In$_4$Sn$_4$Se$_5$S$_5$ (R$\bar{3}$c) by ML-r²SCAN+rVV10 → effective mass of a hole (m*$_h$) 0.64 m₀
Rb5Mg2MoI4O5 (C2) by ML-r²SCAN+rVV10 → effective mass of a hole (m*$_h$) 20.6 m₀
PbV$_2$TeO$_8$ (C2/m) by ML-r2SCAN → effective mass of a hole (m*$_h$) 2.41 m₀
SrIn$_4$O$_7$ (Pmm2) by ML-r²SCAN+rVV10 → effective mass of a hole (m*$_h$) 2.56 m₀
BaSrLaBO6 (P222) by ML-r2SCAN → effective mass of a hole (m*$_h$) 3.9 m₀
CsHgSbSe$_3$ (P2$_1$/c) by ML-r²SCAN+rVV10 → effective mass of a hole (m*$_h$) 1.58 m₀
C$_8$H$_6$PdIN$_2$O$_3$ (P$\bar{1}$) by ML-r²SCAN+rVV10 → effective mass of a hole (m*$_h$) 7.8 m₀
Tl$_4$V$_2$Au$_2$I$_9$Cl$_3$ (P$\bar{3}$m1) by ML-r²SCAN+U+rVV10 → effective mass of a hole (m*$_h$) 1.35 m₀
Mo(N$_2$H$_6$)F$_6$·H$_2$O (Pnma) by ML-r²SCAN+rVV10 → effective mass of a hole (m*$_h$) 19.1 m₀
AgLiAl2Te4 (I-4) by ML-r²SCAN+rVV10 → effective mass of a hole (m*$_h$) 0.82 m₀
MnZn$_2$Pd$_3$F$_{12}$ (P2$_1$/c) by ML-r²SCAN+U → effective mass of a hole (m*$_h$) 6.5 m₀
KCaPS$_4$ (P2$_1$/m) by ML-r²SCAN+rVV10 → effective mass of a hole (m*$_h$) 1.28 m₀
Rb$_3$In$_3$Pb$_3$Se$_{10}$ (Cm) by ML-r²SCAN+rVV10, without spin-orbit coupling, averaged at 300 K, over all directions → direction-averaged hole mass 1.68 m₀
HfTl$_2$CuCl$_5$ (P2$_1$) by ML-r2SCAN → effective mass of a hole (m*$_h$) 4.9 m₀
KScUO$_6$ (P2$_1$/c) by ML-r²SCAN+U → effective mass of a hole (m*$_h$) 7.0 m₀
Rb$_3$NiCl$_5$ (P$\bar{1}$) by ML-r²SCAN+U+rVV10 → effective mass of a hole (m*$_h$) 12.9 m₀